Estimates from a network trained on simulations for materials that may not exist.

crystal & space group & theory & P-wave velocity VP [km s⁻¹] \\
\hline
Y2Cu2Ni3B2 & P63mc & ML-r²SCAN & 5.67 \\